Neural-network predictions for materials that may not exist:

[ML-r2SCAN+U] CoNi2ZrO6 (C2/c): magnetization M = 0.009 μB per atom
[ML-r²SCAN] trigonal BaTa₄AlSi₃Ge (P3m1): bandgap calculated with spin–orbit coupling (SOC) = 0.00 eV
[ML-r²SCAN] monoclinic Ti₆Nb₂Al (C2/m): DOS at the Fermi level = 1.02 per eV per atom
[ML-r2SCAN+rVV10] AgCuScTe3 (P-1): elastic modulus c66 = 16.6 GPa
[ML-r2SCAN+rVV10] EuIn2As2 (P63/mmc): elastic modulus c33 = 89 GPa
[ML-r²SCAN] tetragonal N₃CuZn₂ (P4/mmm): rms Fermi velocity ⟨v_F²⟩^(1/2) = 4.75 ×10⁵ m/s
[ML-r²SCAN] cubic SrMg₈GaSn₅Pd (Fm-3m): Im(ε) at 633 nm = 23.2
[ML-r²SCAN] tetragonal AlP₄Ir₆Au (P4/mmm): ε″ (interband, 1 eV) = 24.7
[ML-r²SCAN] triclinic Na₂Ca₂Pb₇(P₄O₁₃)₂(P₂O₇)₂ (P-1): predicted minimum direct band gap with spin-orbit coupling = 4.16 eV
[ML-r²SCAN] triclinic KCrAs₂O₇ (P-1): predicted slope of the minimum direct gap vs. ln(V/V_0) = -2.07 eV
[ML-r²SCAN] La2P (Immm): ε″ (interband, 0.5 eV) = 50
[ML-r²SCAN] rhombohedral Ba₃CuBiO₆ (R-3): Θ_D from the first moment of the phonon DOS = 446 K
[ML-r2SCAN shifted to the HSE06 gap] triclinic NaLi₂(SH)₃ (P1): zero-frequency electronic birefringence Δn(0) = 0.032
[ML-r²SCAN] tetragonal La₁₀Ni₂₅B₆C₉ (P4/mbm): DOS at E_F = 0.490 per eV per atom
[ML-r²SCAN] orthorhombic Ca₂La₆V₄SnAu₃ (Pmm2): K = 50 GPa
[ML-r²SCAN] tetragonal Ba₈Hf₃Sb₄O₂₄ (I4/mmm), at a temperature of 300 K: percentage of κ_lat carried by phonon coherences = 10.6